All values below are estimates from a machine-learned model of what the named method would give, not calculations or measurements. Some random noise has been added.

The surrogate HSE06 hybrid DFT prediction for the defect-pair binding energy of a single H adatom as a nearest neighbour of a single Na adatom in 1L-WSe₂ (remark: all defects neutral) is 1.19 eV.
For a system consisting of Sr on Mg's site next to interstitial Zr in MgO (Fm-3m), the surrogate HSE06 hybrid DFT pairing energy (energy cost of separating the pair) for neutral defects is 1.46 eV.
Surrogate HSE06 hybrid DFT predicts the defect binding energy (pair and separate parts all uncharged, positive means bound) for an added Ti atom on top of the layer and a single Cl adatom on neighbouring sites in 1L-MoS₂ to be 4.2 eV.
In this work, the association energy (neutral defects, > 0 is attractive) for Al on Zn's site next to interstitial F in zinc-blende ZnS (F-43m) at the surrogate HSE06 hybrid DFT level is 4.1 eV.
For In on the B site next to Cr on the B site in h-boron nitride (P6_3/mmc), the pairing energy (energy released on pairing) for neutral defects expected from surrogate HSE06 hybrid DFT is 0.89 eV.
Method: surrogate HSE06 hybrid DFT; property: binding energy (positive if they attract) (between neutral defects); structure: Re substituting for In paired with Na at an interstitial site in zinc-blende InP; value: 0.5 eV.
The value we adopt for the surrogate HSE06 hybrid DFT binding energy (positive if they attract) (between neutral defects) of the N$_{\mathrm{i}}$–Ti$_{\mathrm{i}}$ complex in C-type yttrium sesquioxide is 6.3 eV.
With exchange and correlation described by surrogate HSE06 hybrid DFT, the E_bind (> 0 is attractive) for neutral defects for the F_i-W_La associate in hexagonal La2O3 (P-3m1) is 1.6 eV.
Q: What is the surrogate HSE06 hybrid DFT E_bind (neutral defects, positive means attraction) for Ba on Be's site next to interstitial Fe in wurtzite BeO (P63mc)? A: 0.3 eV.
Question: For a pair made of gallium-site aluminum and gallium-site zirconium in wurtzite gallium nitride, what is the binding energy (positive if they attract) (between neutral defects) in surrogate HSE06 hybrid DFT? Answer: about 1.0 eV.
